ML-r²SCAN+rVV10 predicts that the (21-31) surface of As10Te3 (space group R-3m) has a work function of 4.56 eV.